Estimated by a model fitted to DFT

Crystal	Theory	Remark	Work of separation [J/m²]
hexagonal Ta4AlC3 (0001)/tetragonal CaMoO4 (001) interface	ML-r²SCAN+rVV10	this method failed a lab check: work of separation	1.81